Learned estimates of DFT results for possibly hypothetical materials (not first-principles results)

When the potassium barium protactinium sulfide K$_3$Ba$_2$PaS$_6$ (No. 12) is calculated with ML-r²SCAN, the hole DOS mass m$_{dh}$ is 8.2 m_0. We ran ML-r²SCAN+rVV10 on WSO (No. 2) and found that its hole DOS mass m$_{dh}$ is 2.19 m_0. We ran ML-r²SCAN+rVV10 on C$_{14}$H$_{24}$Ag$_2$F$_4$O$_4$Mo$_4$ (No. 2) and found that its hole DOS mass m$_{dh}$ is 9.8 m_0. When Rb2CsCrH6 (Fm-3m) is calculated with ML-r²SCAN, the hole DOS mass m$_{dh}$ is 44 m_0. We ran ML-r²SCAN on Cd4Zn11Co2SnS18 (P3m1) and found that its hole DOS mass m$_{dh}$ is 2.82 m_0. When RbK2NbS4 (I-42m) is calculated with ML-r²SCAN, the hole DOS mass m$_{dh}$ is 3.44 m_0. When Sc$_3$Sn$_3$Ge$_6$S$_2$NO$_{13}$ (No. 2) is calculated with ML-r²SCAN, the hole DOS mass m$_{dh}$ is 1.89 m_0. When Cd$_2$Zn$_2$SSe$_3$ (No. 5) is calculated with ML-r²SCAN+rVV10, the hole DOS mass m$_{dh}$ is 1.22 m_0. When Na$_2$TaSbBr$_4$ (No. 20) is calculated with ML-r²SCAN, the hole DOS mass m$_{dh}$ is 3.21 m_0. When ScF3 (P6322) is calculated with ML-r²SCAN, the hole DOS mass m$_{dh}$ is 9.4 m_0. We ran ML-r²SCAN+rVV10 on the barium indium selenide BaIn$_4$Se$_7$ (No. 7) and found that its hole DOS mass m$_{dh}$ is 2.11 m_0. We ran ML-r²SCAN+rVV10 on Ba3Sn2Bi4 (P21/c) and found that its hole DOS mass m$_{dh}$ is 1.10 m_0. We ran ML-r²SCAN+rVV10 on RbNaSiS$_3$ (No. 2) and found that its hole DOS mass m$_{dh}$ is 4.5 m_0. When the tin tantalum oxide SnTa$_2$O$_6$ (No. 62) is calculated with ML-r²SCAN, the hole DOS mass m$_{dh}$ is 4.6 m_0. We ran ML-r²SCAN+rVV10 on C$_{22}$H$_{12}$VN$_8$ (No. 2) and found that its hole DOS mass m$_{dh}$ is 8.8 m_0. We ran ML-r²SCAN+rVV10 on the potassium aluminum selenide KAlSe$_2$ (No. 15) and found that its hole DOS mass m$_{dh}$ is 2.69 m_0. When BaLi$_2$GeTeS$_3$ (No. 1) is calculated with ML-r²SCAN+rVV10, the hole DOS mass m$_{dh}$ is 1.16 m_0. When Na2S2O7 (C2/c) is calculated with ML-r²SCAN, the hole DOS mass m$_{dh}$ is 14.7 m_0. When the thallium copper magnesium chloride Tl$_2$CuMgCl$_5$ (No. 36) is calculated with ML-r²SCAN+rVV10, the hole DOS mass m$_{dh}$ is 7.0 m_0. When YMnW2O8 (P-1) is calculated with ML-r²SCAN, the hole DOS mass m$_{dh}$ is 8.1 m_0. We ran ML-r²SCAN on Hf$_7$GaGeOsPdO$_{21}$ (No. 25) and found that its hole DOS mass m$_{dh}$ is 6.6 m_0. We ran ML-r²SCAN+rVV10 on Sn$_3$Ge$_{12}$PbSe$_9$O$_{11}$ (No. 31) and found that its hole DOS mass m$_{dh}$ is 2.49 m_0. We ran ML-r²SCAN on Eu2BrHF2 (P4mm) and found that its hole DOS mass m$_{dh}$ is 38.0 m_0. We ran ML-r²SCAN on TiZr2N4 (Cmcm) and found that its hole DOS mass m$_{dh}$ is 0.76 m_0.